Machine-learning estimates, not calculations

compound & symmetry & case & functional & remark & result \\
\hline
θ-Al2O3 & - & Sc on Al's site next to a vacancy of Al & ML-HSE06 & shallow levels aren't counted & ε(-1/-2) above the valence band maximum 1.83 eV \\
m-ZrO2 & - & substitutional Al on the Zr site immediately neighbouring substitutional S on the O site & ML-HSE06 & - & binding energy (positive if they attract) (Al_Zr(-1) + S_O(0) → Al_Zr–S_O(-1)) 1.24 eV \\
rutile GeO2 & - & +5 state of As(i) & ML-estimated r2SCAN & - & activation energy for migration 1.32 eV \\
GaN & P63mc & interstitial Mo atoms, q = 0, wurtzite & ML-r2SCAN & - & activation energy for migration 1.95 eV \\